Mn2CoPt (Pmm2), (010) surface
functional: an ML model of the study of adsorption in HSE06+D4 (starting from r2SCAN's structures)
adsorption energy of H2O by HSE06+D4: -0.6 eV

K1 La5 O13 V2 (#7)
functional: ML-r2SCAN, averaged at 300 K, over all directions
mean hole mass: 7 mₑ

As4 Fe1 Ni3 Sr4 (#12)
functional: ML-r2SCAN
energy of formation: -0.8 eV per atom

LaMnAl2FePt6 (P4/nmm)
functional: ML-PBEsol + spin-orbit coupling
resistivity at 300 K: 30 μΩ cm